Within ML-r2SCAN with HSE06 band edges, the WIr/GaAs (001) metal-semiconductor junction (remark: this method failed a lab check) is found to have a ΦBp of 0.6 eV.